# Properties predicted by machine learning for possibly hypothetical materials

With ML-r2SCAN, we obtain for Ta₄SnO₁₁ in P2/c a net spin moment of 0.000 μB/atom. Calculations on Pm-3m MgAu(100) on Fd-3m ZnGa2O4(100) with ML-r2SCAN+rVV10 with HSE06 band edges (remark: this method failed a lab check) yield a φBp of 4.15 eV. With ML-r2SCAN+U, we obtain for CoCrF₄ in C2/c a highest longitudinal-optic mode frequency at the Brillouin zone centre of 586 cm⁻¹. Calculations on F replacing S (F_S) in In₅AgS₈ in F4̄3m with ML-r2SCAN with HSE06 band edges (remark: further charges may be stable) yield a trap depth Ec − Et (+/0) of 0.01 eV. Calculations on CuLa₃O₆ in Cmc2₁ with ML-r2SCAN and HSE06 yield a largest energy harvesting figure of merit e31,f²/ε of 0.63 GPa. With ML-r2SCAN, we obtain for ZnY₂S in Cmcm a daylight transmittance of a 10 nm film of 51.8 %. With ML-r2SCAN, we obtain for Zn₅Au₅Y₂ in Pmmm a σ_abs/V for a small spherical nanoparticle in water at λ = 700–1350 nm of 3.91 μm²/μm³. With ML-r2SCAN, we obtain for Ti₄La₅O₁₅ in P3̄c1 a DOS at the Fermi level of 0.136 per eV per atom.